# Approximate values from a learned model for real and hypothetical materials (not calculations)

Task: estimate the ML-r²SCAN result for K5RbF6 [C2/m].
Answer: hole mass 9.2 m0

Task: estimate the ML-r2SCAN+U result for Bi2Co4GaLiO10 [P21].
Answer: hole mass 6.7 m0

Q: What does ML-r²SCAN give for K5NbP8N8 [P-3m1]?
A: The hole mass is 2.10 m0.

Task: estimate the ML-r2SCAN+rVV10 result for Ba2Ca3O5 [C2/m].
Answer: hole mass 1.62 m0

Task: estimate the ML-r²SCAN result for In2SrO4 [Pnma].
Answer: hole mass 4.3 m0

Task: estimate the ML-r2SCAN+rVV10 result for Ag3La3Sb4 [I-43d].
Answer: hole mass 0.98 m0

Task: estimate the ML-r²SCAN result for SrZnOS [Pca21].
Answer: hole mass 1.28 m0

Q: What does ML-r²SCAN give for CaAs2O6 [Cc]?
A: The hole mass is 6.3 m0.

Q: What does ML-r2SCAN+rVV10 give for C16H22N2O20P4Zn3 [P-1]?
A: The hole mass is 16.5 m0.

Q: What does ML-r²SCAN give for TaLa3O7 [C2221]?
A: The hole mass is 2.48 m0.

Q: What does ML-r2SCAN+rVV10 give for TbInZrS5 [P-1]?
A: The hole mass is 1.02 m0.

Task: estimate the ML-r2SCAN+rVV10 result for K8VBrCl2O5 [P21/c].
Answer: hole mass 23.1 m0